A fitted model's guesses for real and hypothetical materials:

| crystal | space group | theory | result |
|---|---|---|---|
| La2Ir4O3 | P-1, No. 2 | ML-r2SCAN | bulk modulus B_0 167 GPa |
| Ca2Ir2SnGe3 | Cm, No. 8 | ML-r2SCAN | modulus of elasticity in shear 42 GPa |